Output of a DFT surrogate

We ran ML-r²SCAN+rVV10 with HSE06 band edges on TaMoN(001)/ZnAl2Se4(100) (remark: this method failed a lab check) and found that its electron injection barrier is 1.16 eV.